Neural-network predictions for known or invented materials (not simulated directly):

When the Ru impurity in Pd at T = 700 K is calculated with ML-r²SCAN, the grain-boundary segregation free energy ΔG_seg is -0.16 eV. We ran ML-r²SCAN on BaSr₄Au₂O₈ (space group I4/mmm) (remark: without LO-TO splitting) and found that its top zone-centre optical mode is 583 cm⁻¹. When SrLaZnIn (space group F4̄3m) is calculated with ML-r²SCAN, the electrical resistivity at 300 K is 61 micro-ohm cm. We ran ML-r2SCAN+rVV10 on SrOSe (space group Pnma) and found that its heat of formation is -2.18 eV atom⁻¹. We ran ML-r²SCAN on Cs4NaTiAlF12 (space group I41/a) and found that its hole mass is 26.7 mₑ. When Y3Co2Ga3O12 (space group Ia-3d) is calculated with ML-HSE, the estimated energy band gap is 4.43 eV. When Au₂RhTiO₄ (space group C2/m) is calculated with ML-r2SCAN+U (remark: without LO-TO splitting), the top zone-centre optical mode is 660 cm⁻¹. When the amorphous HfSiO₄/crystalline Ta₃YN₄ interface, interfacial oxygen 7 nm⁻² is calculated with ML-r²SCAN (remark: a learned potential made the glass; this method failed a lab check), the effective work function (EWF) is 4.64 eV.